Mn7V3Co9Ir8 (R3m) / ML-r²SCAN / shear modulus 110 GPa
TmYCuTe2S (Cmcm), Cu migration by the interstitial mechanism, charge: 1, path: the easiest / ML-r²SCAN on a learned potential's paths / migration barrier 0.3 eV